Rough figures, taken from calculations and perturbed at random.

Based on approximate r2SCAN+rVV10 with HSE06 band edges, the conduction offset (film less substrate) for P-3m1 SnSe2(0001) on P213 OsSi(100) is estimated at about -0.45 eV.
Density functional theory with approximate DFT (r2SCAN) puts the vacancy formation energy for diffusion of Ta-site Au via Ta vacancies in Ta (Im-3m, bcc) at 2.66 eV.
Using approximate DFT (r2SCAN), we find that the conduction band offset (In0.5Al0.5As less In0.5Ga0.5As) for the In0.5Al0.5As/In0.5Ga0.5As(001) heterojunction is about 0.66 eV.
For a system consisting of the Ca_Zr–Sc_Zr center in monoclinic ZrO2 (P21/c), the approximate hybrid DFT (HSE06) binding energy (positive if they attract) (Ca_Zr(-2) + Sc_Zr(-1) → Ca_Zr–Sc_Zr(-3)) is -0.2 eV.
This section concerns the Cu_Zn–S_O center in wurtzite ZnO (P63mc) (remark: Cu_Zn–S_O can rearrange into a lower defect), whose transition level above valence band (+1/0) in approximate DFT (r2SCAN) is about -0.26 eV.
If approximate r2SCAN+rVV10 with HSE06 band edges is used for Fm-3m K2Te(110) on Fd-3m MgAl2O4(110), the resulting valence offset (film less substrate) is about 2.02 eV.
For the O_N–v_Ga center in wurtzite GaN, the transition level above valence band (0/-1) expected from approximate hybrid DFT (HSE06) is about 0.79 eV.
If you need the binding energy (positive if they attract) (between neutral defects) for the F_O–F_i center in α-quartz SiO2 (remark: the host may rearrange around F_O(0); F_i can rearrange into a lower defect), approximate hybrid DFT (HSE06) gives about 7.16 eV.
[approximate DFT (r2SCAN)] The shift of the band offsets (GaP less Si) for the GaP/Si(001) heterojunction with C replacing an interfacial Si atom (sheet concentration of 0.84×10¹⁴ atoms/cm²) is about 0.0 eV.
The approximate hybrid DFT (HSE06) functional places the segregation energy (from the interior of In0.5Al0.5As) for Ge incorporated on Al or In sites at the In0.5Al0.5As/InP(001) heterojunction interface (sheet concentration of 1.43×10¹⁴ atoms/cm²) at about 0.03 eV.
With exchange and correlation described by approximate r2SCAN+rVV10, the work of separation for cubic TbHg(110)/β-DyH2(111) is about 1.7 J/m².
The predicted migration barrier (in all three dimensions) for diffusion of interstitial H in MgO (magnesium oxide) (Fm-3m, rock-salt, charge state +1), using approximate DFT (r2SCAN), is 0.37 eV.
Turning to the N_O–Si_Hf center in HfO2 (hafnium oxide) (Pca21) (remark: some electrons of N_O–Si_Hf(-2) may be the host's own), the approximate hybrid DFT (HSE06) transition level below conduction band (-1/-2) amounts to about 0.31 eV.
The transition level below conduction band (0/-1) for the La_Zr–Y_Zr center in zircon (ZrSiO4), according to approximate hybrid DFT (HSE06), is about 5.7 eV.
